Neural-network predictions for known or invented materials (not simulated directly)

formula; symmetry; case; theory; remark; (-/0) charge transition level above the VBM [eV]
tetragonal SrCuTeF; P4/nmm, #129; Li_Sr defect; ML-r2SCAN with HSE06 band edges; further charges may be stable; 0.06